Values estimated by a neural network for possibly hypothetical materials (not simulated directly).

Within ML-r2SCAN+rVV10, a-Sn₀.₅₆Al₀.₂₉In₀.₁₅O₁.₇₈ (remark: a learned potential made the glass) is found to have a density ρ of 5.9 g/cm3.
Within ML-r2SCAN+rVV10, a-Sn₀.₈₁Si₀.₀₈In₀.₀₇Zn₀.₀₄O₁.₉₂₅ (remark: a learned potential made the glass) is found to have a density ρ of 6.2 g/cm3.